A fitted model's guesses for materials that may not exist (not calculations).

[ML-r2SCAN+SOC] Sc2Ga3HO6F (P2/m): VB spin-splitting coefficient α = 0.0000 eV Å